Surrogate-model predictions

| Compound | Functional | Remark | Work of separation [J/m^2] |
|---|---|---|---|
| Li (110)/CaZrO$_{3}$ (010) interface | ML-predicted r²SCAN+rVV10 | this method failed a lab check: work of separation | 1.11 |
| Mg-terminated KMgF$_{3}$ (001)/Hf (0001) interface | ML-predicted r²SCAN+rVV10 | this method failed a lab check: a work of adhesion's change between two substrates | 0.88 |
| P63/mcm Zr5Si3(0001) on P63/m Si3N4(0001) | ML-predicted r²SCAN+rVV10 | this method failed a lab check: work of separation | 3.99 |
| GaP (111)A/CdCl$_{2}$ (0001) interface | ML-predicted r²SCAN+rVV10 | - | 0.36 |
| Fd-3m YIr2(111) on C2/c ZnSiO3(100) | ML-predicted r²SCAN+rVV10 | this method failed a lab check: work of separation | 3.26 |
| CuZn(110) on SrMoO4(112) (scheelite structure) | ML-predicted r²SCAN+rVV10 | this method failed a lab check: a work of adhesion's change between two substrates | 0.62 |
| NiS (11-20)/LaRu$_{2}$ (110) interface | ML-predicted r²SCAN+rVV10 | - | 2.68 |
| Fm-3m KF(100) on Pnnm RuAs2(010) | ML-predicted r²SCAN+rVV10 | - | 0.24 |
| Im-3m Fe(110) on I-42d CuInSe2(101) | ML-predicted r²SCAN+rVV10 | this method failed a lab check: work of separation | 1.86 |
| Li$_{3}$P (0001)/La$_{2}$O$_{2}$S (0001) interface | ML-predicted r²SCAN+rVV10 | - | 1.36 |
| Zr (10-11)/CsF (110) interface | ML-predicted r²SCAN+rVV10 | this method failed a lab check: work of separation | 1.24 |
| P6/mmm CoSn(0001) on Fd-3m HfW2(111) | ML-predicted r²SCAN+rVV10 | - | 5.36 |